Machine-learning estimates for known or invented materials (not first-principles results)

Task: estimate the ML-r2SCAN with HSE06 band edges result for AlN(10-10) covered by Pt5Ga3 (remark: this method failed a lab check).
Answer: electron barrier height 2.96 eV

Task: estimate the ML-r²SCAN result for Cs3Ti3B3Au4C26 (R3m).
Answer: bulk modulus B_0 91 GPa

Q: What does ML-r2SCAN with HSE06 band edges give for a lithium atom occupying a beryllium lattice site in MgBeS2 (No. 122) (remark: further charges may be stable)?
A: The (0/-) acceptor level above the valence band is 1.06 eV.

Q: What does ML-DD-RSH-CAM give for a sulfur antisite on the aluminum site in LiAlGeS4 (No. 82) (remark: further charges may be stable)?
A: The (+/0) donor level above the valence band is 1.88 eV.

Q: What does ML-r2SCAN+rVV10 give for ZnGeSSe (P3m1)?
A: The formation enthalpy is -0.52 eV per atom.

Q: What does ML-r2SCAN+rVV10 give for the interface between Pb(111) and rock salt-type VN(001) (remark: this method failed a lab check)?
A: The interface separation energy is 0.85 J/m2.

Q: What does ML-r2SCAN with HSE06 band edges give for Si(100) covered by AuSn, with interfacial Ga (remark: this method failed a lab check)?
A: The electron barrier height is 0.65 eV.

Task: estimate the ML-r2SCAN+rVV10 result for C10H10Cl10Cu3O2 (P-1).
Answer: estimated E_gap 0.92 eV

Q: What does ML-r²SCAN give for CsCe24O48 (C2/m)?
A: The estimated E_gap is 0.00 eV.

Task: estimate the ML model of a learned potential result for glassy strontium aluminum silicon tantalum oxide (Al/(Sr+Al+Si+Ta) = 0.26, Si/(Sr+Al+Si+Ta) = 0.18, Ta/(Sr+Al+Si+Ta) = 0.1).
Answer: density 4.19 g/cm³

Q: What does ML-r2SCAN with hybrid band edges give for Nd0.6Mg0.4O1.3 on top of 4H-SiC (remark: a learned potential made the glass; this method failed a lab check; 4f levels left out)?
A: The CBO (Nd0.6Mg0.4O1.3 relative to 4H-SiC) is -0.05 eV.

Task: estimate the ML-HSE result for the (11-22) face of SrZn2F6 (No. 162) (from the bulk band edges).
Answer: VBM depth below vacuum 9.40 eV